According to ML-HSE06 hybrid DFT, O5Sc2Sr3Te in #123 has a predicted band gap of 3.2 eV. At the ML-HSE06 hybrid DFT level, PdNiGe24Si32P6 in P1 shows a predicted band gap of 0.2 eV.